ML estimates for possibly hypothetical materials (not first-principles results):

crystal  symmetry  system  theory  remark  result
I41md TaAs(001) on P4/nmm WO3(001)  -  -  ML-r2SCAN+rVV10 with HSE06 band edges  this method failed a lab check  Schottky barrier Φ$_{n}$ -0.9 eV
NiBi  #194  -  ML-r2SCAN+rVV10  -  predicted electronic band gap 0.0 eV
amorphous Ti50C22N21H7 at 2.905 g/cm³  -  -  ML-r2SCAN+rVV10  a learned potential made the glass  formation energy per atom (E$_{form}$) -0.7 eV per atom
tetragonal TaP(101) on rhombohedral FeBO$_{3}$(0001)  -  -  ML-r2SCAN+rVV10  this method failed a lab check  work of separation W$_{sep}$ 1.7 J/m2
Ba$_{2}$Y$_{3}$Si$_{2}$O$_{8}$F$_{5}$  #32  temp. 300 K  ML-r²SCAN  -  lattice thermal conductivity κ$_{pure}$ of isotopically pure material 1.4 W/m-K
V$_{2}$SbTe$_{6}$Br$_{4}$Cl$_{2}$(0001) surface  #166  -  ML-r2SCAN+D4  -  ionization potential 5.9 eV
Fm-3m YSe(100) on Fm-3m AgCl(100)  -  -  ML-r2SCAN+rVV10 with HSE06 band edges  this method failed a lab check  Schottky barrier Φ$_{n}$ 0.0 eV
La2MgGeO6  P21/c  (111) surface  ML-r²SCAN  -  ionization potential 6.3 eV
Te2PoS  Pm  -  ML-r2SCAN and r2SCAN+rVV10  -  static ε$_{r}$ 74
Ba2Zn3Pt  R-3m  -  ML-r²SCAN  -  E$_{form}$ -0.4 eV per atom
amorphous Mo41Ca30Al16Zn13 oxide  -  -  ML-r2SCAN+rVV10  a learned potential made the glass  E-modulus 62 GPa
PrAuGa$_{2}$(0001) surface  #166  -  ML-RPBE  -  RPBE ΔE$_{ads}$(*C) 2.8 eV
(101)-oriented AgBe15Ge16P32 surface  #81  -  ML-r²SCAN  -  E$_{surf}$ 1.1 J/m2
film of tetragonal CaMoO$_{4}$(112) on orthorhombic P(010)  -  -  ML-r2SCAN+rVV10 with HSE06 band edges  -  valence band offset (film relative to the substrate) -4.0 eV
AcLaEu$_{2}$O$_{6}$  #62  -  ML-r2SCAN, quasi-harmonic to first order  -  direction-averaged linear expansion coefficient α$_{L}$(300 K) computed with the r2SCAN functional 9 ×10⁻⁶ K⁻¹
amorphous Sc0.7Zr0.3O1.65 on monolayer WSe2  -  -  ML-r2SCAN with hybrid band edges  a learned potential made the glass; this method failed a lab check  conduction-edge offset (insulator minus the semiconductor) 1.8 eV
amorphous Sn0.6Sm0.4O1.8 on GaN  -  -  ML-r2SCAN with hybrid band edges  a learned potential made the glass; this method failed a lab check; 4f levels left out  conduction-edge offset (insulator minus the semiconductor) -0.4 eV
cubic Cu$_{3}$VS$_{4}$(110) on cubic ScPt$_{3}$(100), lattice match 3  -  -  ML-r2SCAN+rVV10  this method failed a lab check  work of separation W$_{sep}$ 2.1 J/m2
ZnRh$_{2}$F$_{12}$  #2  -  ML-r2SCAN+U+rVV10 and HSE06  -  high-frequency dielectric constant ε$_{∞}$ 3.2
NaCaLuF$_{6}$  #1  -  ML-r²SCAN  -  bulk modulus B$_{0}$ 81 GPa
Hf5Ga3 on CdS(10-10)  -  -  ML-r2SCAN with HSE06 band edges  this method failed a lab check  Schottky barrier Φ$_{n}$ 0.0 eV
Cd12TeSe4S7  Cc  at 300 K  ML-r²SCAN  -  lattice thermal conductivity κ$_{pure}$ of isotopically pure material 4 W/m-K
monolayer ZrNCl on Cu(111)  -  -  ML-r2SCAN+rVV10  -  ideal work of separation (unrelaxed) 0.4 J/m2
LaAl$_{x}$Lu$_{1-x}$O$_{3}$ (x = 0.75)/AgTaO$_{3}$ heterostructure on PrScS$_{3}$(001)  -  -  an ML model of a dielectric-dependent hybrid + SOC  this method failed a lab check  valence band offset (first layer relative to the second layer) -0.4 eV